Estimates, from a fitted model

Columns: ML-estimated band gap [eV]; ML-estimated ion-clamped dielectric constant; ML-estimated formation enthalpy [eV atom⁻¹]; ML-estimated Debye characteristic temperature [K]; ML-estimated highest optical mode frequency [cm⁻¹]
Ga0.2Cu0.01Bi2S2O0.8 | 1.25, 11.3, -0.64, 193, 496
K4Hf5O12 | 5.06, 3.65, -3.3, 449, 743
GeMo0.81W0.19O4 | 1.55, 5.4, -2.0, 537, 870
Ho0.99Dy0.01H3 | 2.50, 7.0, -0.64, 422, 1555
ZnHfN2 | 2.69, 7.0, -1.2, 412, 695
Mg3Ga2N4 | 3.31, 4.75, -0.8, 618, 740
Nd4Sn3S12 | 1.51, 8.7, -1.5, 291, 344
Na2In3AgS6 | 2.23, 5.8, -0.9, 245, 317
Na3ZnAs3 | 1.05, 8.5, -0.45, 251, 262
CsLaCdSe3 | 2.74, 5.0, -1.6, 154, 206
KCdDy1.6La0.4V3O12 | 2.99, 3.71, -2.8, 355, 932
Cs1.5LiRb0.5YCl6 | 7.21, 2.72, -2.5, 195, 308
Mg(ScO2)2 | 5.87, 3.60, -3.7, 677, 660
O16Rb2Se3W3 | 3.63, 3.85, -1.7, 263, 1013
Ce8F2S15 | 1.84, 6.8, -2.4, 295, 390
EuS1.96Se0.04 | 1.62, 8.1, -1.8, 264, 352
Ce4Fe(SbSe5)2 | 0.77, 10.3, -1.4, 213, 225
AgCd4Ga5O12 | 3.17, 3.87, -1.8, 364, 723
Y2CoIrO6 | 0.62, 6.2, -2.5, 375, 654
Mg0.37Mn0.63GeAs2 | 0.96, 12.5, -0.26, 277, 305
ordered Bi2Se1.5S1.5 | 0.75, 16.0, -0.30, 178, 251
Bi4PbS7 | 0.90, 14.2, -0.34, 193, 287
Zn2TeMo0.9W0.1O7 | 4.07, 3.67, -1.7, 296, 937
BaInS2Cl | 2.70, 4.81, -1.7, 230, 346
KCu2BiO4 | 1.41, 5.1, -1.2, 274, 637
GaTmS3 | 2.86, 5.5, -1.6, 267, 395
HfK4S4 | 3.32, 3.33, -1.6, 198, 364
KNb0.89Ta0.11O3 | 3.21, 4.71, -2.8, 452, 718
P21/c Ca2BiSbO6 | 2.93, 4.48, -2.3, 427, 696
C6H4O5SbW | 2.60, 3.63, -0.60, 238, 3195
Al1.21Sb0.79Te0.06 | 1.16, 12.5, -0.19, 270, 368
CdGe0.9Sn0.1As2 | 0.58, 13.6, -0.12, 245, 274